the cubic Co$_{2}$FeAl (110)/cubic AlSb (110) interface was studied in ML-r²SCAN+rVV10 (remark: this method failed a lab check), where its work of separation (WoS) equals 2.18 J m-2.

Within ML-r²SCAN+rVV10, the trigonal ZrS$_{2}$ (0001)/tetragonal CuGaSe$_{2}$ (110) interface (remark: this method failed a lab check) is found to have a work of separation (WoS) of 0.24 J m-2.

the cubic NaCl (100)/orthorhombic V$_{6}$Si$_{5}$ (011) interface was studied in ML-r²SCAN+rVV10 (remark: this method failed a lab check), where its work of separation (WoS) equals 0.56 J m-2.

Within ML-r²SCAN+rVV10, the monoclinic Ti$_{8}$Se$_{3}$ (001)/hexagonal NbSe$_{2}$ (0001) interface (remark: this method failed a lab check) is found to have a work of separation (WoS) of 2.34 J m-2.

the tetragonal SrCu$_{2}$O$_{2}$ (101)/rhombohedral LaCuO$_{2}$ (01$\bar{1}$2) interface was studied in ML-r²SCAN+rVV10 (remark: this method failed a lab check), where its work of separation (WoS) equals 1.16 J m-2.

the tetragonal Sn (110)/cubic MgO (100) interface was studied in ML-r²SCAN+rVV10 (remark: this method failed a lab check), where its work of separation (WoS) equals 0.39 J m-2.

Within ML-r²SCAN+rVV10, the cubic Na (100)/orthorhombic PtGe$_{2}$ (101) interface (remark: this method failed a lab check) is found to have a work of separation (WoS) of 1.37 J m-2.

the tetragonal Ba$_{2}$SnO$_{4}$ (001)/hexagonal BaAgSb (0001) interface was studied in ML-r²SCAN+rVV10 (remark: this method failed a lab check), where its work of separation (WoS) equals 0.61 J m-2.

the monoclinic MoTe$_{2}$ (001)/orthorhombic LaAsTe (100) interface was studied in ML-r²SCAN+rVV10 (remark: this method failed a lab check), where its work of separation (WoS) equals 0.63 J m-2.

the trigonal Te (10$\bar{1}$0)/monoclinic MnPS$_{3}$ (001) interface was studied in ML-r²SCAN+rVV10 (remark: this method failed a lab check), where its work of separation (WoS) equals 0.22 J m-2.

Within ML-r²SCAN+rVV10, Fd-3m Si(100) on I4mm BaSrTi2O6(100) [perovskite (110)] (remark: this method failed a lab check) is found to have a work of separation (WoS) of 1.69 J m-2.

the tetragonal MgSiAs$_{2}$ (100)/tetragonal Pb$_{2}$ZrTiO$_{6}$ (110) [perovskite (100)] interface was studied in ML-r²SCAN+rVV10 (remark: this method failed a lab check), where its work of separation (WoS) equals 1.10 J m-2.

Within ML-r²SCAN+rVV10, P63mc GaN(11-20) on P-6m2 WC(11-20) (remark: this method failed a lab check) is found to have a work of separation (WoS) of 3.14 J m-2.

Within ML-r²SCAN+rVV10, the hexagonal AlN (10$\bar{1}$0)/orthorhombic CsO (011) interface (remark: this method failed a lab check) is found to have a work of separation (WoS) of 0.35 J m-2.

the cubic Pd (111)/cubic PbTe (110) interface was studied in ML-r²SCAN+rVV10 (remark: this method failed a lab check), where its work of separation (WoS) equals 2.09 J m-2.

the tetragonal CuGaSe$_{2}$ (110)/orthorhombic Na$_{2}$PtO$_{2}$ (011) interface, lattice match 4 was studied in ML-r²SCAN+rVV10 (remark: this method failed a lab check), where its work of separation (WoS) equals 0.39 J m-2.